Values estimated by a neural network for known or invented materials (not simulated directly)

compound  space group  system  theory  remark  result
P4/nmm Ta2Se(001) on P63/mmc Hf(0001)  -  -  ML-r²SCAN+rVV10  this method failed a lab check  ideal work of separation 1.90 J m-2
CaRhAuSb (calcium rhodium gold antimonide)  Cmcm  -  ML-DFT-PBEsol  -  shear modulus 29.1 GPa
non-crystalline Si–Sn–O–N (19.3 at.% Si, 18.5 at.% Sn, 35.5 at.% O and 26.7 at.% N)  -  -  ML-r²SCAN+rVV10  a learned potential made the glass  elastic modulus 109 GPa
VCa2Ba2PN6  P41  (110)-oriented surface  ML-DFT-r2SCAN  -  VBM depth below vacuum 2.44 eV
Pbam Y4C5(010) on P-6m2 ZrTe(11-20)  -  -  ML-r²SCAN+rVV10  this method failed a lab check  ideal work of separation 2.06 J m-2
SrxPb1−xSnO3 (x = 0.5)/Sr0.5Pb0.5Hf0.75Sn0.25O3 heterojunction grown on Sr0.5Pb0.5Sn0.25Ti0.75O3(001)  -  -  an ML model of a dielectric-dependent hybrid+SOC  this method failed a lab check  conduction band offset ΔEc (positive if lower in the first layer) 1.03 eV
LaSn2Sb2  Cmcm  -  ML-r²SCAN+rVV10  -  ΔHf -0.55 eV atom⁻¹
PtAs2(100) (Pa-3) on top of Bi4Ge3O12(100) (I-43d)  -  -  ML-r²SCAN+rVV10  this method failed a lab check  ideal work of separation 0.98 J m-2